A fitted model's guesses for materials that may not exist.

ML-r²SCAN run on amorphous Nb80Zr8B12 (remark: a learned potential made the glass) finished: ρ = 7.84 g/cm³
ML-r²SCAN+rVV10 run on amorphous Te-Si-Se (25 at.% Si and 24 at.% Se, balance Te) (remark: a learned potential made the glass) finished: ρ = 4.31 g/cm³
ML-r²SCAN+rVV10 run on amorphous BaScSiAlON (27.4 at.% Ba, 16.9 at.% Sc, 3.5 at.% Si, 2 at.% Al, 25.1 at.% O and 25.1 at.% N) (remark: a learned potential made the glass) finished: ρ = 4.78 g/cm³
ML-r²SCAN run on amorphous Ti-Mg-B (32 at.% Mg and 6 at.% B, balance Ti) (remark: a learned potential made the glass) finished: ρ = 3.43 g/cm³
ML-r²SCAN+rVV10 run on amorphous lanthanum strontium titanium oxide (La₀.₆₆Sr₀.₂₁Ti₀.₁₃O₁.₄₆) (remark: a learned potential made the glass) finished: ρ = 5.61 g/cm³
ML-r²SCAN+rVV10 run on amorphous titanium aluminum tantalum oxide (Ti₀.₄₇Al₀.₄Ta₀.₁₃O₁.₈₆₅) (remark: a learned potential made the glass) finished: ρ = 4.39 g/cm³
ML-r²SCAN+rVV10 run on amorphous Ca51Si49 oxynitride with 47% N (remark: a learned potential made the glass) finished: ρ = 2.94 g/cm³
ML-r²SCAN+rVV10 run on amorphous SiYON (23.6 at.% Si, 13.9 at.% Y, 51.2 at.% O and 11.2 at.% N) (remark: a learned potential made the glass) finished: ρ = 3.66 g/cm³
ML-r²SCAN run on amorphous Co67B19La14 (remark: a learned potential made the glass) finished: ρ = 7.63 g/cm³
ML-r²SCAN+rVV10 run on amorphous As26Se64Te10 (remark: a learned potential made the glass) finished: ρ = 4.54 g/cm³
ML-r²SCAN+rVV10 run on amorphous Zn37Ga28In21Hf14 oxide (remark: a learned potential made the glass) finished: ρ = 6.45 g/cm³
ML-r²SCAN+rVV10 run on amorphous Ge63Te20S17 (remark: a learned potential made the glass) finished: ρ = 4.89 g/cm³